Formula & Space group & Case & Method & Remark & Result \\
\hline
Rh2Co3Pd & Cmmm & (010) surface & ML-DFT (r2SCAN) & - & surface energy σ 2.01 J/m^2 \\
Y2RuCuPt & Imm2 & - & ML-DFT (r2SCAN) & - & shear modulus 36.3 GPa \\
Sr2MnGaSe5 & P1 & - & ML-DFT (r2SCAN) & - & predicted bandgap energy 0.21 eV \\
a-Mg2Ta2O7 on GaN & - & - & ML-r2SCAN with hybrid band edges & a learned potential made the glass; this method failed a lab check & conduction-edge offset (Mg2Ta2O7 relative to GaN) 1.67 eV \\
Y5MnAu2Se5 & Cmm2 & - & ML-DFT (r2SCAN) & - & predicted bandgap energy 0.00 eV \\
Nd2B6O10(OH)4·H2O & C2/c & - & ML-hybrid DFT (HSE06) & 4f levels left out & predicted bandgap energy 7.57 eV \\
V2O5 & Pnma & Cl on O's site & ML-hybrid DFT (HSE06) & further charges may be stable & trap level E_t − E_v (+/0) 2.50 eV \\
LiVBa6Se16 & P42/nmc & - & ML-r2SCAN+rVV10 & - & predicted bandgap energy 0.82 eV \\